# A fitted model's guesses

Calculations on Ru4Cu36Zn28YCa7 in P-4m2 with ML-r2SCAN meta-GGA yield an estimated VBM–CBM gap of 0.00 eV.